formula; symmetry; method; mean κ_lat at 300 K with no phonon–isotope scattering (r2SCAN phonon BTE) [W m-1 K-1]
Ca4B2Si2O11; C2, No. 5; ML-r2SCAN; 2.22